MgBeP2O7 (space group P21/c) by ML-r2SCAN meta-GGA => mh 8 m₀
GdMg2SbN4 (space group Pmn21) by ML-r2SCAN meta-GGA => mh 2.1 m₀